Surrogate-model predictions

Task: estimate the ML-estimated HSE06 result for Cd on Hf's site next to interstitial Ni in HfO2 (Pca21).
Answer: complex binding energy, Cd_Hf(-1) + Ni_i(+3) → Cd_Hf–Ni_i(+2) 2.07 eV

Q: What does estimated HSE06 give for Ti occupying one In site directly beside Ni on the In sublattice in c-In2O3?
A: The reaction energy gain for Ni_In(-1) + Ti_In(+1) → Ni_In–Ti_In(0) is 0.42 eV.

Q: What does ML-predicted HSE06 give for substitutional As on the S sublattice paired with W replacing a Mo atom in 2H-MoS2?
A: The binding energy (positive if they attract) (Fermi level at the conduction band's bottom) is -0.06 eV.

Task: estimate the ML-HSE06 result for a complex of Mg on the Si site and substitutional O on the Hf sublattice in hafnon, HfSiO4.
Answer: complex binding energy for total charge -4 -0.06 eV

Q: What does ML-estimated HSE06 give for the first-neighbour pair formed by the Cu_i defect and F on the O sublattice in hexagonal La2O3?
A: The energy gain upon F_O(-1) + Cu_i(-1) → F_O–Cu_i(-2) is 0.74 eV.

Q: What does surrogate HSE06 give for the Re_Ga substitutional defect paired with interstitial Fe at nearest-neighbour distance in wurtzite GaN (P63mc)?
A: The binding energy associated with Re_Ga(+2) + Fe_i(+1) → Re_Ga–Fe_i(+3) is -0.85 eV.

Q: What does ML-predicted HSE06 give for a complex of a Co atom at an interstitial site and a Si_i interstitial in silicon?
A: The binding energy (attraction positive) for Co_i(0) + Si_i(-1) → Co_i–Si_i(-1) is 1.71 eV.

Task: estimate the ML-predicted HSE06 result for a complex of In replacing a Ge atom and S substituting for O in argutite (GeO2).
Answer: pair binding energy (In_Ge(-1) + S_O(+4) → In_Ge–S_O(+3)) 2.18 eV